A fitted model's guesses for materials that may not exist (not simulated directly):

crystal; symmetry; method; remark; predicted least direct gap with spin-orbit coupling [eV]
KAg₂Rb₃Cl₆; C2/m, monoclinic; ML-HSE06 hybrid DFT; -; 4.48
Ra₂AuCrO₄; P1̄, triclinic; ML-r2SCAN meta-GGA; -; 1.20
BiGaO₂Se; P4mm, tetragonal; ML-HSE06 hybrid DFT; -; 2.32
K₅InBi₂; P6₃/mmc, hexagonal; ML-r2SCAN+rVV10; -; 0.30
KInGe₄Se₆S₄; C2, monoclinic; ML-HSE06 hybrid DFT; -; 2.89
PrN; Fm-3m; ML-HSE06 hybrid DFT; 4f levels left out; 0.40
NaPbB₅O₉; P2₁/c, monoclinic; ML-HSE06 hybrid DFT; -; 5.67
NaHfSe₂F; P2₁/m, monoclinic; ML-HSE06 hybrid DFT; -; 2.05
K5Ca3As3P6Pd3; Pnma; ML-r2SCAN+rVV10; -; 0.53
Ca6ThO8; I422; ML-r2SCAN meta-GGA; -; 4.38
KTlCdH₆; R3m, rhombohedral; ML-HSE06 hybrid DFT; -; 3.33
Rb2ReO3Cl3; Pnma; ML-HSE06 hybrid DFT; -; 3.38
GaMoN₃; P2₁/m, monoclinic; ML-GW (G0W0@r2SCAN); -; 2.14
Cs₂KBi₂Br₉; P3̄m1, trigonal; ML-HSE06 hybrid DFT; -; 2.31
Ta2Kr6Cl11F11; P-1; ML-r2SCAN+rVV10; -; 2.18
Fr₂VSeS₂; C2/m, monoclinic; ML-r2SCAN+rVV10; -; 0.97
Sr₃AlSb₃; Cmce, orthorhombic; ML-HSE06 hybrid DFT; -; 0.86
KNaHgS₂; P2/c, monoclinic; ML-r2SCAN+rVV10; -; 2.76
Na2SrPbO4; I-42m; ML-r2SCAN meta-GGA; -; 1.98
InAl₃P₄; P4̄3m, cubic; ML-GW (G0W0@r2SCAN); -; 2.77
Cs₂Rb₃Cd₄Hg₃Cl₁₉; P2, monoclinic; ML-HSE06 hybrid DFT; -; 3.47
Sr4Ca4Ge3PbCl8O8; Cm; ML-r2SCAN meta-GGA; -; 3.03
SrAcPaN₄; I4mm, tetragonal; ML-HSE06 hybrid DFT; -; 1.86
Ag₂GeBr₆; I4/m, tetragonal; ML-HSE06 hybrid DFT; -; 2.15